Machine-learning estimates, not calculations

Compound  Space group  Case  Theory  Remark  Result
c-BN  -  interstitial fluorine atom neighboring boron-site beryllium  surrogate HSE06 hybrid DFT  -  binding energy (positive if they attract) (Be_B(-1) + F_i(+1) → Be_B–F_i(0)) 1.71 eV
Ge  -  interstitial hydrogen atom neighboring an interstitial chlorine atom  ML-predicted HSE06 hybrid DFT  -  binding energy (positive if they attract) (Cl_i(+1) + H_i(-1) → Cl_i–H_i(0)) 1.39 eV
α-quartz GeO2  P3121  Ti on Ge's site next to interstitial Mn  ML-estimated HSE06 hybrid DFT  -  binding energy (positive if they attract) (Ti_Ge(0) + Mn_i(+2) → Ti_Ge–Mn_i(+2)) 0.24 eV
m-HfO2  -  oxygen-site silicon neighboring hafnium-site aluminum  ML-estimated HSE06 hybrid DFT  shallow levels aren't counted  transition level above valence band (-2/-3) 3.92 eV